# Surrogate-model predictions for possibly hypothetical materials

With ML-HSEsol, we obtain for tetragonal Na3O2At (P4/mmm, no. 123) an average volume per atom of 19.1 Å^3/atom.